β-In0.5Al0.5GaO3/β-Ga1.75In0.25O3 interface on a (010) β-AlIn0.25Ga0.75O3 substrate; an ML model of a dielectric-dependent hybrid with spin–orbit coupling (remark: this method failed a lab check); hole barrier from the first layer into the second: 0.26 eV
bcc potassium(110) deposited on wurtz-stannite AgCd2GaS4(010); ML-r²SCAN+rVV10 with HSE06 band edges (remark: this method failed a lab check); electron barrier: 0.04 eV
cubic gallium phosphide (110) on a tetragonal AlInP2(112) [zincblende (110)] substrate; ML-r²SCAN+rVV10 with HSE06 band edges; valence offset (film less substrate): 0.19 eV
Na2Ge2O5 (space group #14); ML-HSE06 hybrid DFT; predicted band gap: 4.89 eV
Fe2Zn3Au (space group #123); ML-r2SCAN meta-GGA; formation energy: -0.02 eV per atom
Sr2Sc4Te5S8 (space group #47); ML-r²SCAN+rVV10; shear modulus: 26.2 GPa
hexagonal tungsten diselenide (0001) on a cubic iron monosilicide (100) substrate, fit 2; ML-r²SCAN+rVV10 with HSE06 band edges; valence offset (film less substrate): -0.09 eV
Zr8In9N13 (space group P21212); ML-HSE06 hybrid DFT; predicted band gap: 0.00 eV